Estimates for ideal, clean interfaces

At the estimated r²SCAN+rVV10 level, orthorhombic Nb2B3(010) grown on tetragonal Sr2Nb5O9(001) shows a W_sep of 2.1 J m-2.
According to estimated r²SCAN+rVV10, hexagonal YB2(11-20) grown on rhombohedral Bi2Te2Se(0001) (remark: this method failed a lab check: work of separation) has a W_sep of 1.3 J m-2.
According to estimated r²SCAN+rVV10, Cmcm NiB(110) on P63/mmc Mg(10-11) has a W_sep of 3 J m-2.
According to estimated r²SCAN+rVV10, Pm-3m ZrRu(100) on R-3m Ba2PCl(10-14) (remark: this method failed a lab check: work of separation) has a W_sep of 2.2 J m-2.
According to estimated r²SCAN+rVV10, monoclinic YTaO4(001) grown on monoclinic HfSe3(001) has a W_sep of 0.3 J m-2.
At the estimated r²SCAN+rVV10 level, ε-ZnO2H2(010) grown on tetragonal Sr4As2O(101) shows a W_sep of 1.8 J m-2.
According to estimated r²SCAN+rVV10, I-42d CdSnAs2(101) on P-4m2 InGaSb2(100) [zincblende (110)] has a W_sep of 0.8 J m-2.
According to estimated r²SCAN+rVV10, hexagonal PtSb(10-11) grown on cubic SrTe(100) (remark: this method failed a lab check: work of separation) has a W_sep of 1 J m-2.